Values estimated by a neural network:

ML-r2SCAN+rVV10 predicts that a (001) slab of Y4HgTe2Se (P2/m, monoclinic) has a workfunction of 4.1 eV.
ML-r2SCAN predicts that PO2 (Pnma) has a static relative permittivity of 6.3.
ML-r2SCAN predicts that a (331) slab of dicalcium silicide (Fm-3m, cubic) (from the bulk band edges) has an IP of 3.3 eV.
ML-r2SCAN gives the Ra_Mg + Mg_Ra antisite pair in Mg2RaAs2 (P-3m1, trigonal) (charge: 0) a close anti-site pair energy of 3.2 eV.
ML-r2SCAN with HSE06 band edges gives C_{O} in CuYO2 (P63/mmc, hexagonal) (remark: further charges may be stable) a (0/-) acceptor level above the valence band of 2.1 eV.
ML-HSE06 predicts that H_{i} in niobium(V) oxynitride (P21/c, monoclinic) (remark: further charges may be stable) has a (+/0) donor level above the valence band of 2.8 eV.
ML-r2SCAN predicts that Lu2H3 (P42/mcm) has a predicted band gap Eg of 0.0 eV.
ML-r2SCAN predicts that GaAlSb2 (Pna21) (temperature: 300) has an isotopically pure average lattice thermal conductivity at room temperature (r2SCAN, BTE) of 31 W/(m K).
ML-r2SCAN gives Ga4AlCo3Y2 (R3m, rhombohedral) a K0 of 99 GPa.
ML-r2SCAN+rVV10 with HSE06 band edges predicts that Ge_{Sb} in BiSbSe3 (Pnma, orthorhombic) (growth conditions most conducive to defect formation) (remark: further charges may be stable) has a defect formation energy at mid-gap of 0.4 eV.
an ML model of the study of a defect (r2SCAN, against HSE06's band edges) predicts that O vacancy in Sr2P2O7 (C2/m) (remark: further charges may be stable) has a defect formation energy at mid-gap under the most favorable growth conditions of 1.1 eV.
ML-r2SCAN gives Sr2ZrO6Te (Cm, monoclinic) a formation energy from the elements of -2.7 eV per atom.